# Predictions of a model fitted to DFT for real and hypothetical materials (not simulated directly)

ML-r2SCAN and HSE06 predicts that CaBiTaO₅ (Pbca, #61) has an ion-clamped dielectric constant of 4.23.